A fitted model's guesses for real and hypothetical materials.

We ran ML-r2SCAN on IrMgRhSc (space group #47) and found that its estimated E$_{gap}$ with SO coupling is 0.0 eV.
When Nd$_{2}$SSe$_{2}$ (space group #71) is calculated with ML-r²SCAN+rVV10 (remark: 4f levels left out), the estimated E$_{gap}$ with SO coupling is 1.2 eV.
When Li$_{4}$S$_{8}$TaU$_{3}$ (space group #166) is calculated with ML-r2SCAN, the estimated E$_{gap}$ with SO coupling is 0.0 eV.
We ran ML-HSE06 on ordered Sr$_{1.5}$Ca$_{1.5}$Y$_{2}$SO$_{9}$ (space group #150) and found that its estimated E$_{gap}$ with SO coupling is 5.1 eV.
We ran ML-r²SCAN+rVV10 on Br$_{5}$CeClK$_{2}$ (space group #107) and found that its estimated E$_{gap}$ with SO coupling is 1.2 eV.
We ran ML-HSE06 on As$_{4}$Rb$_{6}$SeZn$_{4}$ (space group #4) and found that its estimated E$_{gap}$ with SO coupling is 1.8 eV.
We ran ML-PBE0 on AuLaS$_{2}$ (space group #12) and found that its estimated E$_{gap}$ with SO coupling is 2.9 eV.
We ran ML-r2SCAN on LaRu$_{2}$Si$_{2}$ (space group #139) and found that its estimated E$_{gap}$ with SO coupling is 0.0 eV.
When Nd3Si2O8Cl (space group Pnma, #62) is calculated with ML-HSE06 (remark: 4f levels left out), the estimated E$_{gap}$ with SO coupling is 6.4 eV.
When AsCs$_{4}$F$_{7}$O (space group #141) is calculated with ML-HSE06, the estimated E$_{gap}$ with SO coupling is 4.9 eV.
When MoN$_{4}$Sr$_{2}$Zn (space group #59) is calculated with ML-HSE06, the estimated E$_{gap}$ with SO coupling is 2.4 eV.
When Au$_{2}$In$_{5}$Na$_{8}$Te$_{5}$ (space group #12) is calculated with ML-r²SCAN+rVV10, the estimated E$_{gap}$ with SO coupling is 0.0 eV.
When Au$_{4}$Ba$_{3}$Mg$_{2}$ (space group #12) is calculated with ML-r2SCAN, the estimated E$_{gap}$ with SO coupling is 0.0 eV.
When AgBiF$_{2}$S (space group #63) is calculated with ML-HSE06, the estimated E$_{gap}$ with SO coupling is 2.8 eV.
We ran ML-r2SCAN on Cd$_{3}$Se$_{6}$Te (space group #7) and found that its estimated E$_{gap}$ with SO coupling is 0.8 eV.
When AuRhSb (space group #129) is calculated with ML-HSE06, the estimated E$_{gap}$ with SO coupling is 0.0 eV.